Neural-network predictions (not simulated directly)

crystal; symmetry; system; theory; remark; result
amorphous B₂₂Ta₃₃Ti₄₅ alloy; -; -; ML-r2SCAN meta-GGA; "a learned potential made the glass; the modulus is about 15% above a fully relaxed glass's"; Young's modulus E 146 GPa
a-SiO₂/(Rb,Nb)Ox/a-HfO₂ (Rb:Nb = 75:25 in the interlayer); -; -; ML-r2SCAN meta-GGA; "a learned potential made the glass; this method failed a lab check; the HfO2 is largely crystalline"; ΔVt -1.645 V
AgMg₂InS₄(102) surface; I4̄2m; -; ML-r2SCAN+rVV10; -; specific surface energy 0.71 J m⁻²
NiS₂ in bilayer form; -; -; ML-r2SCAN+rVV10; this method failed a lab check; separation work 0.448 J m⁻²
Sr₃Ga₄Pb(001) surface; Cmcm; -; ML-r2SCAN meta-GGA; -; work function 3.26 eV
Ti5FeIn6; Immm; -; ML-r2SCAN meta-GGA; -; estimated band gap Eg 0.00 eV
ScInCoBr₂O₃; P1̄; -; ML-r2SCAN+U+rVV10; -; me* 0.84 m0
a-Si₀.₅₉Al₀.₃₁Sc₀.₁O₁.₇₉₅; -; -; ML-r2SCAN meta-GGA; a learned potential made the glass; estimated energy gap including band tails 4.36 eV
CuAl3O5; P63/mmc; O migration by the vacancy mechanism, charge: -2, path: the easiest; ML-HSE06 on a learned potential's paths; -; barrier height for migration 1.56 eV
Ca₁₆PdSi₇O₃₂; Cm; at 300 K; ML-r2SCAN meta-GGA; -; κ_lat without phonon-isotope scattering 1.39 W/m-K
ScCoZrAl; F4̄3m; -; ML-r2SCAN meta-GGA; -; bare plasma frequency ωpl 2.90 eV
CoPdS₂; P4₂/mmc; neutral sulfur vacancy, S-rich; ML-r2SCAN meta-GGA; -; defect formation enthalpy ΔHf 2.95 eV